# Predictions of a model fitted to DFT for real and hypothetical materials

| compound | symmetry | method | remark | result |
|---|---|---|---|---|
| monoclinic CoNiAs₄ | P2/m | ML-DFT (r2SCAN) | - | bulk modulus B 130 GPa |
| amorphous SiO₂–HfO₂ dielectric stack incorporating a layer of Nb–Bi–O with cation fractions of 75% Nb and 25% Bi | - | ML-DFT (r2SCAN) | a learned potential made the glass; this method failed a lab check; the HfO2 is largely crystalline | Vth change -0.341 V |